compound  space group  theory  result
Mn<sub>3</sub>Co<sub>2</sub>Cu<sub>2</sub>Rh<sub>9</sub>W  P4/mmm  ML-r²SCAN  cohesion energy 5.1 eV per atom
SrLuON  P4/nmm  ML-r2SCAN+rVV10  magnetization M 0.00 μB/atom